Neural-network predictions for materials that may not exist

Q: What does ML-r²SCAN give for a crystalline RuW electrode on a-HfO2 (remark: a learned potential made the glass)?
A: The unrelaxed interfacial separation energy per unit area is 2.7 J/m².

Q: What does ML-r²SCAN give for an IrLu electrode on a-Al2O3, with 7 interfacial O atoms per nm² (remark: a learned potential made the glass)?
A: The unrelaxed interfacial separation energy per unit area is 3.3 J/m².

Task: estimate the ML-r²SCAN result for a crystalline Mo3TaN4 electrode on a-SiO2 (remark: a learned potential made the glass).
Answer: unrelaxed interfacial separation energy per unit area 0.9 J/m²

Task: estimate the ML-r²SCAN result for a Ti3Pd electrode on a-HfO2 (remark: a learned potential made the glass).
Answer: unrelaxed interfacial separation energy per unit area 3.7 J/m²

Q: What does ML-r²SCAN give for a Ni3Pb electrode on a-ZrO2 (remark: a learned potential made the glass)?
A: The unrelaxed interfacial separation energy per unit area is 0.5 J/m².

Q: What does ML-r²SCAN give for an Os3Ti electrode on a-HfO2, with 2 interfacial O atoms per nm² (remark: a learned potential made the glass)?
A: The unrelaxed interfacial separation energy per unit area is 3.2 J/m².

Q: What does ML-r²SCAN give for a Ni3Mo electrode on a-HfO2 (remark: a learned potential made the glass)?
A: The unrelaxed interfacial separation energy per unit area is 2.0 J/m².

Q: What does ML-r²SCAN give for a crystalline WRuC2 electrode on a-Al2O3 (remark: a learned potential made the glass)?
A: The unrelaxed interfacial separation energy per unit area is 1.0 J/m².

Q: What does ML-r²SCAN give for Ba3Zr on amorphous HfSiO4 (remark: a learned potential made the glass)?
A: The unrelaxed interfacial separation energy per unit area is 2.7 J/m².

Task: estimate the ML-r²SCAN result for TiZn on amorphous SiO2 (remark: a learned potential made the glass).
Answer: unrelaxed interfacial separation energy per unit area 1.1 J/m²

Task: estimate the ML-r²SCAN result for a crystalline MoTaN2 electrode on a-ZrO2, with 7 interfacial O atoms per nm² (remark: a learned potential made the glass).
Answer: unrelaxed interfacial separation energy per unit area 4.2 J/m²

Task: estimate the ML-r²SCAN result for a NiRu electrode on a-ZrO2, with 7 interfacial O atoms per nm² (remark: a learned potential made the glass).
Answer: unrelaxed interfacial separation energy per unit area 2.4 J/m²